Machine-learning estimates, not calculations

1. Ti2AlC(0001) on an YCrO3(100) substrate: ML-r2SCAN+rVV10 (remark: this method failed a lab check: work of separation) work of interfacial separation 3.76 J/m^2
2. LaRu2(110) on a GdGaO3(100) substrate: ML-r2SCAN+rVV10 (remark: this method failed a lab check: work of separation) work of interfacial separation 2.32 J/m^2
3. FeB(210) on a NiS(11-20) substrate: ML-r2SCAN+rVV10 work of interfacial separation 1.98 J/m^2
4. NdCd(110) on a Ti(10-11) substrate: ML-r2SCAN+rVV10 work of interfacial separation 2.8 J/m^2
5. Rh2P(110) on a cubic ZnS(100) substrate: ML-r2SCAN+rVV10 (remark: this method failed a lab check: work of separation) work of interfacial separation 1.44 J/m^2
6. Pnna BiTaO4(010) on R3m MoS2(0001): ML-r2SCAN+rVV10 work of interfacial separation 0.28 J/m^2
7. Ti5Se4(100) on a WTe2(001) substrate: ML-r2SCAN+rVV10 work of interfacial separation 0.32 J/m^2
8. K3Bi(10-10) on a TcP3(100) substrate: ML-r2SCAN+rVV10 work of interfacial separation 0.68 J/m^2
9. Cd(0001) on SrHfO3(001) (orthorhombic perovskite structure): ML-r2SCAN+rVV10 (remark: this method failed a lab check: a work of adhesion's change between two substrates) work of separation (WoS) 0.66 J/m^2
10. HfSi2(010) on a Hf3Si2(100) substrate: ML-r2SCAN+rVV10 work of interfacial separation 3.9 J/m^2
11. P63/mmc Re(0001) on P21/c Pd7Se2(10-1): ML-r2SCAN+rVV10 work of interfacial separation 3.53 J/m^2
12. Nb(110) on a Fe3C(110) substrate: ML-r2SCAN+rVV10 work of interfacial separation 4.37 J/m^2